Formula  Symmetry  System  Functional  Remark  Result
Si$_{3}$Ge(112) [diamond structure (110)]/Bi$_{2}$Te$_{2}$Se(0001) interface  -  -  ML-r2SCAN+rVV10  this method failed a lab check  work of separation W$_{sep}$ 0.53 J m-2
GaSiAs  Imm2  (101) surface  an ML model of the study of adsorption in HSE06 (starting from r2SCAN's structures)  -  DFT-HSE06 adsorption energy of atomic hydrogen -0.53 eV
Zr$_{14}$Ta$_{21}$Ga$_{2}$Ge$_{3}$PRu$_{7}$  No. 139  -  ML-r2SCAN  -  formation enthalpy -0.42 eV atom⁻¹
SrCaFe$_{4}$B$_{4}$  No. 139  -  ML-r2SCAN  -  Drude plasma frequency 1.80 eV